Machine-learning estimates for real and hypothetical materials.

ML-r2SCAN+rVV10 run on monoclinic SnY₆Sb₅ (C2/m, #12), (111̄) facet finished: vacuum work function = 4.08 eV
ML-DFT (r2SCAN) run on trigonal Ni₂Tm₂Ce₃ (P3m1, #156), (112̄0) facet finished: vacuum work function = 3.03 eV
ML-DFT (r2SCAN) run on cubic Pt₄ThK (F4̄3m, #216), (100) facet finished: vacuum work function = 2.64 eV
ML-DFT (r2SCAN) run on cubic Pt₃Li₃As₂ (I2₁3, #199), (110) facet finished: vacuum work function = 3.78 eV
ML-r2SCAN+rVV10 run on orthorhombic Ag₂SrAs₄ (Fddd, #70), (133) facet finished: vacuum work function = 4.26 eV
ML-DFT (r2SCAN) run on FeGa6 (Ccce), (111) surface finished: vacuum work function = 4.28 eV
ML-DFT (r2SCAN) run on FeCoSiW3 (I-4m2), (110) surface finished: vacuum work function = 4.64 eV
ML-DFT (r2SCAN) run on orthorhombic FeTi₃N (Cmcm, #63), (130) facet finished: vacuum work function = 4.02 eV
ML-DFT (r2SCAN) run on monoclinic Ga₄Pd₂Ca₃ (C2/m, #12), (201) facet finished: vacuum work function = 3.18 eV
ML-r2SCAN+rVV10 run on rhombohedral HfTl₂S₂ (R3̄m, #166), (0001) facet finished: vacuum work function = 3.07 eV
ML-DFT (r2SCAN) run on orthorhombic Pt₂Fe₃ (Pmmn, #59), (110) facet finished: vacuum work function = 4.66 eV
ML-DFT (r2SCAN) run on rhombohedral V₈Si (R3̄, #148), (101̄1) facet finished: vacuum work function = 3.96 eV
ML-DFT (r2SCAN) run on La2AlSi2 (Immm), (100) surface finished: vacuum work function = 3.30 eV
ML-DFT (r2SCAN) run on tetragonal AlTbB (P4₂/mmc, #131), (110) facet finished: vacuum work function = 3.61 eV
ML-DFT (r2SCAN) run on orthorhombic CuPd₂Ba₃ (Pnma, #62), (001) facet finished: vacuum work function = 2.32 eV
ML-DFT (r2SCAN) run on triclinic Ag₂Ni₂RbCsTe₆ (P1̄, #2), (101̄) facet finished: vacuum work function = 3.94 eV
ML-DFT (r2SCAN) run on tetragonal MoYZr₂Si₂ (P4̄m2, #115), (001) facet finished: vacuum work function = 2.74 eV
ML-DFT (r2SCAN) run on rhombohedral Ti₅NaO₄ (R3̄m, #166), (0001) facet finished: vacuum work function = 2.88 eV
ML-DFT (r2SCAN) run on rhombohedral Cu₂C (R3̄m, #166), (101̄4) facet finished: vacuum work function = 4.70 eV
ML-r2SCAN+rVV10 run on hexagonal SbAu₂ (P6/mmm, #191), (213̄1) facet finished: vacuum work function = 4.77 eV
ML-DFT (r2SCAN) run on triclinic Fe₂Cr₂YSi₄ (P1, #1), (010) facet finished: vacuum work function = 4.02 eV
ML-DFT (r2SCAN) run on orthorhombic Sn₂Fe₁₃Ge₄ (Pca2₁, #29), (010) facet finished: vacuum work function = 4.46 eV
ML-DFT (r2SCAN) run on Ti9Si4C6 (P-3m1), (0001) surface finished: vacuum work function = 5.13 eV
ML-r2SCAN+rVV10 run on monoclinic GaRh₂Sr₂ (C2/c, #15), (201̄) facet finished: vacuum work function = 2.88 eV
ML-DFT (r2SCAN) run on monoclinic AlTi₇N₃Cl (C2/m, #12), (112̄) facet finished: vacuum work function = 3.66 eV
ML-DFT (r2SCAN) run on trigonal YLa₂Ca₂ (P3̄m1, #164), (0001) facet finished: vacuum work function = 2.96 eV
ML-r2SCAN+rVV10 run on cubic W₅Pd₅Fe₂VNb₁₁ (F4̄3m, #216), (210) facet finished: vacuum work function = 4.20 eV
ML-DFT (r2SCAN) run on TbIrRh (P-62m), (10-10) surface finished: vacuum work function = 3.21 eV
ML-r2SCAN+rVV10 run on Ga4Si5Bi6 (P6/mmm), (11-20) surface finished: vacuum work function = 4.25 eV
ML-DFT (r2SCAN) run on monoclinic Cu₂FeLa₈ (C2/m, #12), (201̄) facet finished: vacuum work function = 2.78 eV
ML-DFT (r2SCAN) run on tetragonal GePt₂Si₂ (I4/mmm, #139), (103) facet finished: vacuum work function = 4.79 eV
ML-r2SCAN+D4 run on rhombohedral AlCoFe₃ (R3̄m, #166), (0001) facet finished: vacuum work function = 4.28 eV